- Ba2MnTe3 (No. 62): ML-r2SCAN+rVV10 hole effective mass 1.93 m_0
- PtP2O6 (No. 53): ML-r2SCAN hole effective mass 4.0 m_0
- sodium antimonide (No. 20): ML-r2SCAN+rVV10 hole effective mass 1.19 m_0
- TaIn3O6 (P21/c): ML-r2SCAN+rVV10 hole effective mass 2.29 m_0
- MgZnSe2 (No. 122): ML-r2SCAN hole effective mass 0.94 m_0
- RbAg2Cl3 (No. 63): ML-r2SCAN+rVV10 hole effective mass 1.70 m_0
- Ba2NiF6 (No. 64): ML-r2SCAN hole effective mass 22.2 m_0
- SrCuScTe3 (No. 63): ML-r2SCAN hole effective mass 0.41 m_0
- CaB5O8(OH)·H2O (No. 14): ML-r2SCAN+rVV10 hole effective mass 11.0 m_0
- InRhSe3 (No. 62): ML-r2SCAN+rVV10 hole effective mass 1.43 m_0
- C11H20AuClN4O (No. 2): ML-r2SCAN+rVV10 hole effective mass 7.0 m_0
- K4NpY3S8 (No. 166): ML-r2SCAN+rVV10 hole effective mass 2.83 m_0
- RaIn2ZrO6 (No. 15): ML-r2SCAN+U hole effective mass 3.4 m_0
- MgMnMo2O8 (No. 12): ML-r2SCAN+U hole effective mass 11.6 m_0
- KRbZn2Mo2F12 (No. 82): ML-r2SCAN+U+rVV10 hole effective mass 19.3 m_0
- GaGeSi2N5 (No. 14): ML-r2SCAN hole effective mass 2.16 m_0
- RbLiO (No. 62): ML-r2SCAN hole effective mass 6.6 m_0
- K4Zn5Sn2Te3Se6 (Pc): ML-r2SCAN+rVV10 hole effective mass 0.84 m_0
- Ni(BF4)F (No. 2): ML-r2SCAN+U hole effective mass 16.2 m_0
- K6Rb2SbPd2RhCl20 (No. 47): ML-r2SCAN+rVV10 hole effective mass 7.8 m_0
- Ba3Sc2In2B2Pb3O18 (No. 164): ML-r2SCAN hole effective mass 4.0 m_0
- N18H6Se3 (P21): ML-r2SCAN+rVV10 hole effective mass 5.7 m_0
- Cd3SrCa2W2O12 (No. 1): ML-r2SCAN hole effective mass 4.0 m_0
- Zn2SnGeAs4 (No. 82): ML-HSE06 with spin-orbit coupling where it matters, averaged at 300 K, over all directions average effective mass of holes with the HSE06 hybrid functional 0.34 m_0
- FrLi3Cl4 (Cmcm): ML-r2SCAN hole effective mass 2.49 m_0
- CPN3 (R-3c): ML-r2SCAN+rVV10 hole effective mass 1.14 m_0
- Cs4Bi2O5 (No. 12): ML-r2SCAN+rVV10 hole effective mass 6.2 m_0
- C8H10SrN2O7 (No. 15): ML-r2SCAN+rVV10 hole effective mass 7.4 m_0
- TlRuH2Cl8 (No. 12): ML-r2SCAN+rVV10 hole effective mass 2.59 m_0
- Cr4AsPO8F2 (No. 14): ML-r2SCAN+U hole effective mass 30.3 m_0
- HgTm2Se4 (No. 82): ML-r2SCAN+rVV10 hole effective mass 0.74 m_0
- CuVAsO6 (No. 15): ML-r2SCAN+U hole effective mass 3.7 m_0